Formula; Space group; Method; Mean linear thermal expansion coefficient at 300 K from r2SCAN [10⁻⁶/K]
Sr8Rh2N; C2/m; ML-r²SCAN, quasi-harmonic to first order; 16.6